Surrogate-model predictions

crystal & symmetry & system & functional & result \\
\hline
ZrO2 & - & S_O + V_O complex in charge state -2, tetragonal & estimated r2SCAN & energy barrier for diffusion (excluding formation) 3.01 eV \\
GeO2 & P3121 & vacancy-mediated Se diffusion, α-quartz, on O's site, paired with a vacancy of O, charge +2 & ML-predicted r2SCAN & migration barrier 2.91 eV \\
MgO & Fm-3m & Sb atom at an interstitial site in the +3 charge state, rock-salt & ML-predicted HSE06 & long-range migration barrier 2.19 eV \\
CdTe & F-43m & +2 state of interstitial Ge atoms, zinc-blende & ML-predicted r2SCAN & migration enthalpy 0.77 eV \\
wurtzite AlN & - & P interstitial in the +5 charge state & ML-HSE06 & kinetic barrier to long-range diffusion 3.18 eV \\
β-Ga2O3 & - & mobile interstitial Re, q = +2 & ML-r2SCAN & migration barrier 1.22 eV \\
zinc blende gallium phosphide & F$\bar{4}$3m, cubic & interstitial vanadium diffusion, net charge +4 & surrogate r2SCAN meta-GGA & migration barrier 1.86 eV \\
GaAs & F-43m & Re on Ga moving with a neighbouring V_Ga in the -1 charge state, zinc-blende & surrogate r2SCAN & activation energy for migration 2.38 eV \\